ML estimates for known or invented materials.

ML-r²SCAN with HSE06 band edges gives S at the N position in B9MgN [R-3m] (remark: further charges may be stable) an E(0/+1) - E_VBM of 2.37 eV.
ML-HSE gives F at the S position in BaPdS2 [Cmcm] (remark: further charges may be stable) an E(0/+1) - E_VBM of 0.81 eV.
ML-DD-RSH-CAM gives interstitial Na in NaRaSb [P-62m] (remark: further charges may be stable) an E(0/+1) - E_VBM of 1.27 eV.
ML-HSE predicts that N at the O position in GeO6Te2 [P21/c] (remark: further charges may be stable) has an E(0/+1) - E_VBM of 1.28 eV.